Ba4Pd4O11 (P21) by ML-DFT-r2SCAN => Debye temperature 322 K
Ag12 Al5 Pd13 (I4/mmm, tetragonal) by ML-DFT-r2SCAN => Debye temperature 284 K
Zr2CrIr9 (P4/mmm) by ML-DFT-r2SCAN => Debye temperature 416 K
La2Mg3Nb3Ni6Ru6 (R-3m) by ML-DFT-r2SCAN => Debye temperature 342 K
Rh21 Ru1 Sn14 Y7 Zn13 (Imma, orthorhombic) by ML-DFT-r2SCAN => Debye temperature 313 K
Ir3 Mg1 Ru2 (P4/mmm, tetragonal) by ML-DFT-r2SCAN => Debye temperature 429 K
Co2 Cu9 S12 Se3 Si3 (Pmn2₁, orthorhombic) by ML-DFT-r2SCAN => Debye temperature 356 K
Cr1 Pt9 Zn2 (P4/mmm, tetragonal) by ML-DFT-r2SCAN => Debye temperature 295 K
Ca3 Mn2 O9 Zr1 (P3̄m1, trigonal) by ML-r²SCAN+U => Debye temperature 717 K
Ga1 Ir2 O1 Re2 (P2/m, monoclinic) by ML-DFT-r2SCAN => Debye temperature 364 K
AsF5 (P63/mmc) by ML-r²SCAN+rVV10 => Debye temperature 188 K
CsU(PO4)2 (C2/m) by ML-r²SCAN+U => Debye temperature 276 K
Ir5Ga3 (Cmmm) by ML-DFT-r2SCAN => Debye temperature 341 K
As4 Ca1 Zr3 (Cmmm, orthorhombic) by ML-DFT-r2SCAN => Debye temperature 389 K
Ag2 Ge1 Se2 Te1 (Imm2, orthorhombic) by ML-r²SCAN+rVV10 => Debye temperature 157 K
TlIO3 (R3m) by ML-DFT-r2SCAN => Debye temperature 177 K
Pd5 Sc1 Y2 (I4/mmm, tetragonal) by ML-DFT-r2SCAN => Debye temperature 277 K
S7 Sc4 (I4̄2m, tetragonal) by ML-DFT-r2SCAN => Debye temperature 456 K
CaMgNi2Al4 (Amm2) by ML-DFT-r2SCAN => Debye temperature 488 K
BaK2Se2 (Pnma) by ML-DFT-r2SCAN => Debye temperature 177 K
Ag2 Al2 Zn3 (C2/m, monoclinic) by ML-DFT-r2SCAN => Debye temperature 247 K
Al4 Ca3 Ga2 (C2/m, monoclinic) by ML-DFT-r2SCAN => Debye temperature 411 K
Ba4RhSe (C2/m) by ML-r²SCAN+rVV10 => Debye temperature 109 K
Ba2 Sb2 Se1 Sr2 (I4/mmm, tetragonal) by ML-r²SCAN+rVV10 => Debye temperature 202 K
Ge2 O1 Ra2 Sb2 (Cm, monoclinic) by ML-r²SCAN+rVV10 => Debye temperature 177 K
Ge1 Mo9 Nb3 Ni3 Rh2 (Pmmm, orthorhombic) by ML-DFT-r2SCAN => Debye temperature 461 K
Sr3Pt3Zn8 (Immm) by ML-DFT-r2SCAN => Debye temperature 221 K
Ag2 Ga1 Sr1 (P6₃/mmc, hexagonal) by ML-DFT-r2SCAN => Debye temperature 215 K
B4 Co3 Sc1 (C2/c, monoclinic) by ML-DFT-r2SCAN => Debye temperature 790 K
Sc6As3P6Pd4S5 (P3m1) by ML-DFT-r2SCAN => Debye temperature 344 K
Ge2 Mg1 Sr1 (Pnma, orthorhombic) by ML-DFT-r2SCAN => Debye temperature 329 K
K2Li2TeSe (Pnma) by ML-r²SCAN+rVV10 => Debye temperature 233 K